Surrogate-model predictions

Compound	Symmetry	Case	Theory	Result
hafnium dioxide	Pca2₁, orthorhombic	(W_Hf–Y_Hf) defect complex	estimated HSE06	complex binding energy (neutral defects, isolated defects minus complex) 3.15 eV
carborundum	P6₃mc, hexagonal	hafnium hopping between interstitial positions, 4H, doubly positive	ML-predicted r2SCAN	migration barrier 2.28 eV
gallium mononitride	-	(Hf_Ga–Mo_Ga) defect complex	estimated HSE06	complex binding energy ((Hf_Ga-Mo_Ga)⁺¹ from Hf_Ga⁺¹ + Mo_Ga⁰, isolated defects minus complex) 0.25 eV